Surrogate-model predictions

With surrogate r²SCAN+rVV10, we obtain for the NbPd₃ (101) (I4/mmm)/zirconium (0001) (P6₃/mmc) interface an interfacial work of separation of 4.2 J/m2.